Values estimated by a neural network for materials that may not exist (not first-principles results).

Formula  Symmetry  Case  Functional  Remark  Result
amorphous Hf40Sn35In25 oxide  -  -  ML-r²SCAN+rVV10  a learned potential made the glass  formation energy -2.56 eV/atom
Ru dissolved in Ta at 400 K  -  -  ML-r²SCAN  -  grain-boundary segregation free energy ΔG_seg -0.47 eV
Ag₂MgSiTe₄  P2₁/c  -  ML-GW (G0W0 from r²SCAN)  -  predicted bandgap energy 1.96 eV
Dy₃Au₃As₄  I4̄3d  -  ML-r²SCANh  -  formation enthalpy -1.04 eV/atom
In₂Te₄IrPd₂  I4/mmm  (001) face  ML-r²SCAN+rVV10  -  work function Φ 4.54 eV
non-crystalline tin-germanium-tellurium-selenium (7 at.% Sn, 34 at.% Ge, 38 at.% Te and 21 at.% Se)  -  -  ML-r²SCAN+rVV10  a learned potential made the glass  modulus of elasticity 24.4 GPa
BiY₃VO₈  R3m  (112̄0) face, from the bulk band edges  ML-r²SCAN  -  VBM depth below vacuum 3.36 eV
VMnAs  P4/nmm  -  ML-PBEsol  -  intrinsic resistivity at 300 K 67 micro-ohm cm